- Ga<sub>2</sub>Fe<sub>2</sub>Ca<sub>3</sub>Te<sub>10</sub> (space group Pc): ML-r2SCAN+U hole density of states mass 2.47 m_e
- BaY2Si3O10 (space group P21/m): ML-r²SCAN hole density of states mass 8.9 m_e
- C<sub>12</sub>H<sub>9</sub>ClN<sub>4</sub>Pt (space group C2/c): ML-r2SCAN+rVV10 hole density of states mass 8.8 m_e
- V<sub>2</sub>Lu<sub>2</sub>O<sub>7</sub> (space group C2/m): ML-r2SCAN+rVV10 hole density of states mass 5.2 m_e
- Ti<sub>2</sub>Cu<sub>3</sub>O<sub>7</sub> (space group Cmc2<sub>1</sub>): ML-r²SCAN hole density of states mass 7.1 m_e
- Rb<sub>2</sub>AlWO<sub>8</sub>As (space group Ibca): ML-r²SCAN hole density of states mass 12.8 m_e
- CdCu<sub>2</sub>Ba<sub>2</sub>O<sub>2</sub>Se<sub>2</sub> (space group I4/mmm): ML-r²SCAN hole density of states mass 2.67 m_e
- BeF2 (space group I4/mcm): ML-r2SCAN+rVV10 hole density of states mass 10.9 m_e